Estimated by a model fitted to DFT

TaB₂(0001)/Mg(10-10) interface by estimated r2SCAN+rVV10 → work of separation 3.3 J/m²
IrGe₄(0001)/Tm(0001) interface by estimated r2SCAN+rVV10 → work of separation 3.7 J/m²
TaP(001)/CoAl(110) interface by estimated r2SCAN+rVV10 → work of separation 4.6 J/m²
Y₄C₅(110)/Ru₇B₃(10-10) interface by estimated r2SCAN+rVV10 → work of separation 3.4 J/m²
WC(11-20)/Rh(110) interface by estimated r2SCAN+rVV10 → work of separation 4.8 J/m²
Fm-3m YSe(100) on Pmmn Cu3Al(021) by estimated r2SCAN+rVV10 → work of separation 1.9 J/m²
Im-3m Na(100) on Fm-3m BaF2(110) by estimated r2SCAN+rVV10 (remark: this method failed a lab check: work of separation) → work of separation 0.4 J/m²
SrRuO₃(100)/TiAl₃(001) interface by estimated r2SCAN+rVV10 → work of separation 2.9 J/m²
Pb(111) coating on molybdenum disilicide-structured MoSi₂(101) by estimated r2SCAN+rVV10 (remark: this method has passed no lab check, and failed one on pairs that react) → work of separation 1.5 J/m²
Pd₃S(001)/TiRu(110) interface by estimated r2SCAN+rVV10 → work of separation 3.5 J/m²
NbSi₂(10-10)/Ti(10-10) interface by estimated r2SCAN+rVV10 → work of separation 4.9 J/m²
CdP₂(100)/YCuO₂(11-22) interface by estimated r2SCAN+rVV10 → work of separation 0.8 J/m²